Predictions of a model fitted to DFT for materials that may not exist (not simulated directly)

With ML-r2SCAN with HSE06 band edges, we obtain for Ta on Ti's site in La14Ti12O45 (space group P1) (remark: further charges may be stable) a donor level (+/0) above E_v of 3.74 eV.

Calculations on Al_{Zn} in CdZnS2 (space group P-4m2, tetragonal) with ML-r2SCAN with HSE06 band edges (remark: further charges may be stable) yield a donor level (+/0) above E_v of 2.51 eV.

Calculations on Zn_{O} in zinc iodate (Zn(IO3)2) (space group Pa-3, cubic) with ML-DD-RSH-CAM (remark: further charges may be stable) yield a donor level (+/0) above E_v of 3.74 eV.

Calculations on S_{Hg} in HgGeS2 (space group I-42d, tetragonal) with ML-r2SCAN+rVV10 with HSE06 band edges (remark: further charges may be stable) yield a donor level (+/0) above E_v of 0.26 eV.

With ML-DD-RSH-CAM, we obtain for Fe on Li's site in LiCuCdSiSe4 (space group I-4) (remark: further charges may be stable) a donor level (+/0) above E_v of 2.52 eV.

Calculations on Zn_{Ag} in AgZn2GaS4 (space group I-42m, tetragonal) with ML-r2SCAN with HSE06 band edges (remark: further charges may be stable) yield a donor level (+/0) above E_v of 2.67 eV.

With ML-DFT-HSE06, we obtain for interstitial F in ZnSnF6 (space group R-3) (remark: further charges may be stable) a donor level (+/0) above E_v of 0.86 eV.

Calculations on C_{O} in Zr2MoO4(AsO4)2 (space group Pbcn, orthorhombic) with ML-DFT-HSE06 (remark: further charges may be stable) yield a donor level (+/0) above E_v of 3.27 eV.

Calculations on Sb on Te's site in HgCdTe2 (space group Pmn21) with ML-DFT-HSE06 (remark: further charges may be stable) yield a donor level (+/0) above E_v of 0.03 eV.

Calculations on Hf_{Sm} in samarium oxyfluoride (SmOF) (space group R-3m, rhombohedral) with ML-r2SCAN with HSE06 band edges (remark: further charges may be stable; 4f levels left out) yield a donor level (+/0) above E_v of 5.46 eV.

With ML-r2SCAN with HSE06 band edges, we obtain for Vac_{Ti} in Ra2TiO4 (space group P2_1/c, monoclinic) (remark: further charges may be stable) a donor level (+/0) above E_v of 1.97 eV.

Calculations on Nb_{Hf} in tetragonal hafnium oxide with ML-r2SCAN with HSE06 band edges (remark: further charges may be stable) yield a donor level (+/0) above E_v of 3.95 eV.